crystal & symmetry & functional & result \\
\hline
MnIn$_{2}$GaO$_{6}$ & P$\bar{6}$m2, No. 187 & ML-DFT-HSE06 & estimated band gap 2.18 eV \\
aluminate sodalite Ca$_{4}$Al$_{6}$WO$_{16}$ & I$\bar{4}$3m, No. 217 & ML-DFT-r2SCAN & optical dielectric constant calculated with r2SCAN 2.60 \\